Surrogate-model predictions

ML-predicted HSE06 gives the Mn-Ga pair (Mn_i–Ga_Ge) in Ge (remark: shallow levels aren't counted) a trap depth Ec − Et (+1/0) of 0.2 eV.
ML-estimated HSE06 predicts that a vacancy of Zn next to interstitial Li in wurtzite ZnO in P63mc (remark: shallow levels aren't counted) has a trap depth Ec − Et (0/−1) of 2.12 eV.
estimated HSE06 predicts that the Si-Na pair (Si_B–Na_B) in zinc-blende AsB (remark: shallow levels aren't counted) has a trap depth Ec − Et (+1/0) of 1.42 eV.
surrogate HSE06 predicts that the Li-Ca pair (Li_Ce–Ca_Ce) in fluorite CeO2 (remark: shallow levels aren't counted) has a trap depth Ec − Et (0/−1) of 2.49 eV.
ML-HSE06 predicts that the Cl-As pair (Cl_N–As_N) in GaN (remark: shallow levels aren't counted) has a trap depth Ec − Et (+2/0) of 0.21 eV.
ML-HSE06 predicts that Se on O's site next to Zr on Ti's site in anatase TiO2 in I41/amd (remark: shallow levels aren't counted) has a trap depth Ec − Et (+6/+4) of 2.3 eV.
ML-HSE06 gives I on O's site next to P on O's site in MgO in Fm-3m (remark: shallow levels aren't counted) a trap depth Ec − Et (+2/+1) of 4.31 eV.
surrogate HSE06 gives the Cl-As pair (Cl_i–As_N) in AlN (remark: shallow levels aren't counted) a trap depth Ec − Et (+2/+1) of 4.67 eV.
estimated HSE06 gives the Cl-Ba pair (Cl_i–Ba_Ge) in alpha-quartz GeO2 in P3_121 (remark: shallow levels aren't counted) a trap depth Ec − Et (−1/−3) of 0.52 eV.
estimated HSE06 gives the complex formed by interstitial vanadium and C-site B in 4H-CSi (remark: shallow levels aren't counted) a trap depth Ec − Et (+1/0) of 1.03 eV.
surrogate HSE06 gives P on F's site next to Ta on Ca's site in CaF2 in Fm-3m (remark: shallow levels aren't counted) a trap depth Ec − Et (−1/−2) of 0.58 eV.
ML-estimated HSE06 gives the O-Na pair (O_N–Na_B) in c-BN (remark: shallow levels aren't counted) a trap depth Ec − Et (+1/0) of 5.18 eV.
ML-HSE06 predicts that the vacancy-Lu pair (V_Si–Lu_Si) in beta-N4Si3 (remark: shallow levels aren't counted) has a trap depth Ec − Et (−1/−2) of 3.78 eV.
surrogate HSE06 predicts that the Pd-Pd pair (Pd_Si–Pd_Si) in Si (remark: shallow levels aren't counted) has a trap depth Ec − Et (−1/−2) of 0.08 eV.